Estimates, from a fitted model

# ML-estimated thermal conductivity κ [W/mK]
Ca4BiB3O10 | 1.72
BiLa2Ni (#62) | 1.16
AgTlF2 | 0.56
BeAl1.98Cr0.02O4 | 28.6
LiInS4Ir | 2.98
CuFe2O3 | 6.3
Li6Ge2Se7 | 2.08
ClF5 | 1.09
Ge3Sb2Se6 | 0.81
Ga2Te4Pb | 0.78
NaLa2Sb3Se4O5 | 1.13
V2Pd3Pt2Se6S4 | 2.69
BrLuNi | 2.58
NaNdTi2O6 | 1.95
Ba0.196Zr1.12Ge0.9Ir0.784 | 3.12
CsY(MoS4)2 | 1.38